Neural-network predictions for real and hypothetical materials (not simulated directly):

(Sr,La)Ox-inserted amorphous SiO2/HfO2 at a cation dose of 10.9×10¹⁴ cm⁻² (50% Sr, 50% La) | ML-r2SCAN meta-GGA (remark: a learned potential made the glass; this method failed a lab check; the HfO2 is largely crystalline) | threshold voltage shift -0.95 V
hexagonal YIr3PdB [P6/mmm] | ML-r2SCAN meta-GGA | estimated energy band gap 0.0 eV
orthorhombic BiAuO2 [Cmcm] | ML-r2SCAN meta-GGA | clamped-ion dielectric permittivity ε(∞) 6.7
orthorhombic Ti2Ta3B6 [Cmmm] | ML-r2SCAN meta-GGA | plasma energy 4.1 eV
cubic Rb2Hf2O3Se2 [P-43m], temperature: 300 | ML-r2SCAN meta-GGA | isotopically pure average lattice thermal conductivity at 300 K (r2SCAN, BTE) 1.9 W/m-K
Sr2FeCrAsO3 [P4/nmm], (001) surface | ML-r2SCAN meta-GGA | surface energy per unit area 0.9 J/m²
amorphous Fe0.66P0.34 | ML-r2SCAN meta-GGA (remark: a learned potential made the glass; the modulus is about 15% above a fully relaxed glass's) | tensile modulus 156 GPa
trigonal RbP3O8 [P-3] | ML-r2SCAN+rVV10 | compression modulus 49 GPa